Machine-learning estimates, not calculations

[estimated r2SCAN+rVV10] TiSb2(110) [I4/mcm]/HfB2(10-11) [P6/mmm] junction: separation work = 2.39 J m⁻²